The numbers that follow are not calculations or measurements: all are machine-learned estimates of what the specified method would give. Some random noise has been added.

With surrogate DFT-HSE06, the pair binding energy (neutral pair from neutral constituents, energy cost of separating the pair) for the B_i–Sr_Ge complex in zincblende SiGe (ordered alloy) is 3.2 eV.
Entry for ScRh3 on Si(100) with an extra Mo atom between lattice sites at the interface (remark: an idealized interface): surrogate DFT-r2SCAN segregation energy per atom (most stable interface position minus a position inside the semiconductor) = -2.3 eV.
The surrogate DFT-HSE06 prediction for the binding energy E<sub>b</sub> (neutral pair from neutral constituents, energy released on pairing) of the Ti<sub>i</sub>-P<sub>N</sub> complex in wurtzite aluminum nitride is about 1.5 eV.
Density functional theory with surrogate r²SCAN+rVV10 puts the relaxed separation work (lower of the values for leaving the impurity on the film or on the substrate) for the In(101)-on-Si2N2O(010) (sinoite type) interface carrying 10.5 atoms of B per square nanometre (remark: this method failed its lab check) at 0.9 J m⁻².
